Estimates, from a fitted model

# ML-estimated highest Γ-point phonon frequency [cm⁻¹]; ML-estimated rigidity [GPa]; ML-estimated Debye temperature [K]; ML-estimated compression modulus [GPa]; ML-estimated enthalpy of formation from the elements [eV atom⁻¹]
Mg0.84Fe0.16O | 544 111 813 160 -2.8
La₁.₂₇Ba₀.₇₃NiO₄ | 684 59 352 110 -2.8
CsNaH4N2 | 3000 10.8 252 17 -0.32
O₇P₂PbRb₂ | 1095 19.7 270 37 -2.3
Sc₀.₅₆V₀.₄₄N | 636 157 757 230 -1.7
CeO₁₄V₅ | 1023 27.0 371 66 -2.6
Sr3Ba2Nb4O15 | 874 61 411 110 -3.2
CrH₂O₂ | 3275 39.0 508 57 -1.4